# Properties predicted by machine learning for real and hypothetical materials

When a Hg$_x$Cd$_{1-x}$Se (x = 0.125)/Hg$_x$Mg$_{1-x}$Se (x = 0.3125) heterostructure grown on AlSb(110) is calculated with ML-HSE06 + SOC (remark: this method failed a lab check), the electron barrier from the first layer into the second is 0.4 eV.
When an In$_{0.9375}$Ga$_{0.0625}$As$_{0.75}$P$_{0.25}$/In$_{0.375}$Ga$_{0.625}$As$_{0.125}$Sb$_{0.875}$ heterostructure grown on In$_{0.25}$Ga$_{0.75}$Sb(001) is calculated with ML-HSE06 + SOC (remark: this method failed a lab check), the electron barrier from the first layer into the second is 0.5 eV.
When an In$_{0.3125}$Al$_{0.6875}$As$_{0.375}$Sb$_{0.625}$/InP heterostructure grown on InAs(001) is calculated with ML-HSE06 + SOC (remark: this method failed a lab check), the electron barrier from the first layer into the second is -0.8 eV.
We ran ML-HSE06 + SOC on a GaAs/Al$_x$Ga$_{1-x}$As (x = 0.375) heterostructure grown on InP(110) (remark: this method failed a lab check) and found that its electron barrier from the first layer into the second is 0.3 eV.
We ran ML-HSE06 + SOC on a GaAs/Zn$_{0.125}$Mg$_{0.875}$S$_{0.0625}$Se$_{0.9375}$ heterostructure grown on InP(001) (remark: this method failed a lab check) and found that its electron barrier from the first layer into the second is 0.7 eV.
When an In$_{0.375}$Ga$_{0.625}$As$_{0.25}$P$_{0.75}$/GaAs$_{1-x}$P$_x$ (x = 0.4375) heterostructure grown on GaAs(110) is calculated with ML-HSE06 + SOC (remark: this method failed a lab check), the electron barrier from the first layer into the second is 0.1 eV.
We ran ML-HSE06 + SOC on Al0.0625Ga0.9375Sb/In0.4375Al0.5625Sb on InAs(001) (remark: this method failed a lab check) and found that its electron barrier from the first layer into the second is 0.3 eV.
When MgS0.75Te0.25/InAs0.25P0.75 on InP(001) is calculated with ML-HSE06 + SOC (remark: this method failed a lab check), the electron barrier from the first layer into the second is -1.0 eV.